Machine-learning estimates for real and hypothetical materials (not first-principles results).

We ran ML-r²SCAN+rVV10 on Cs3Rb3Cd2Hg2Cl14 in Pmmm and found that its incompressibility is 26.1 GPa.